Estimates, from a fitted model

Each compound, then its ML-estimated room-temperature thermal conductivity [W/(m K)]
Al0.57In0.43P | 17.7
BeAl1.96Cr0.04O4 | 25.2
RbYb0.2Y0.8F3 (Pm-3m) | 1.55
SrGa2Se4 | 1.43
Mn3P6PtO23 | 4.64
Ti(SO3)2 | 2.68
CdEu2Se4 (Fd-3m) | 1.48
YHoO3 | 3.80
HfNiAs | 7.2
NaEr(WO4)2 | 2.71
CaMg2AlGaSb4 | 1.63
Te2InAl | 0.88
Hf0.98Zr0.02N0.97O0.01 | 53
Sb2PdSe6 | 2.39
MnCr2Se4 | 2.90
Mn0.46Zn0.54Te | 3.34
KLi3Se2 (C2/m) | 3.28
Rb9BiTe6 | 0.53
MgGeN1.9P0.1Yb0.02O0.03 | 14.3
Mg3Al2Ti2.9Ir0.1O12 | 3.87
Mg8Sn3Si | 3.84
Ti0.9Mn0.1ClO | 3.65
Be3As2 | 16.2
Na2Be2O3 (P21/c) | 3.77